Machine-learning estimates, not calculations

* ceria (CeO2) (space group Fm-3m), nearest-neighbor pair of Mo substituting for Ce and F in place of one O atom: estimated HSE06 binding energy of the pair in charge state +1 0.15 eV
* zinc-blende GaP, Na_Ga-Te_P pair: ML-estimated HSE06 complex binding energy for total charge 0 0.75 eV